# Learned estimates of DFT results for real and hypothetical materials

[ML-r²SCAN+U+rVV10] CsMo3IBr9 (P-62m): bulk modulus B_0 = 15 GPa
[ML-r²SCAN+rVV10] Mn8NS7 (F-43m), (110)-oriented surface: work function Φ = 5.0 eV
[ML-DFT-r2SCAN] B2AsP (I-42d): bulk modulus B_0 = 158 GPa
[ML-r²SCAN+rVV10] Ir(001) on top of TiC(001) (rock salt type) (remark: this method failed a lab check): ideal work of separation (W_sep) = 4.1 J/m2
[ML-r²SCAN+rVV10] AgSn2SeS3 (R-3m): ħω_p = 2.7 eV
[ML-SCAN] ZnMn3O7 (R-3): predicted band gap = 2.0 eV
[ML-DFT-r2SCAN] MnCsS (Pmn2_1): predicted band gap = 1.0 eV
[ML-DFT-PBEsol] Tb6Ta3Sn4C6 (P-3m1), (0001)-oriented surface: work function Φ = 5.0 eV